# Machine-learning estimates for known or invented materials (not calculations)

ML-r2SCAN with HSE06 band edges run on GdSi2 on diamond(001) (remark: this method failed a lab check; 4f levels left out) finished: n-type SBH = 4.39 eV
ML-r2SCAN with HSE06 band edges run on ZrOs2 on InAs(110) (remark: this method failed a lab check) finished: n-type SBH = -0.53 eV
ML-r2SCAN with HSE06 band edges run on MoAl5 deposited on InGaP2 (110) (remark: this method failed a lab check) finished: n-type SBH = 0.72 eV
ML-r2SCAN with HSE06 band edges run on TiCu deposited on SiGe (001) (remark: this method failed a lab check) finished: n-type SBH = 0.50 eV
ML-r2SCAN with HSE06 band edges run on MgIn deposited on ZnSe (001) (remark: this method failed a lab check) finished: n-type SBH = 0.45 eV
ML-r2SCAN with HSE06 band edges run on VGe2 on ZnO(0001) (remark: this method failed a lab check) finished: n-type SBH = -0.52 eV
ML-r2SCAN with HSE06 band edges run on ScPt3 deposited on Ge (111) (remark: this method failed a lab check) finished: n-type SBH = 0.63 eV
ML-r2SCAN with HSE06 band edges run on AuGa deposited on Ge (110) (remark: this method failed a lab check) finished: n-type SBH = 0.70 eV
ML-r2SCAN with HSE06 band edges run on TiRe on Si(001), with segregated Ir (remark: this method failed a lab check) finished: n-type SBH = 0.42 eV
ML-r2SCAN with HSE06 band edges run on CaAl2 on GaAs(001) (remark: this method failed a lab check) finished: n-type SBH = 0.28 eV
ML-r2SCAN with HSE06 band edges run on TiZn3 deposited on α-Ga2O3 (0001) (remark: this method failed a lab check) finished: n-type SBH = 0.24 eV
ML-r2SCAN with HSE06 band edges run on TaCr2 deposited on CdS (0001) (remark: this method failed a lab check) finished: n-type SBH = -0.13 eV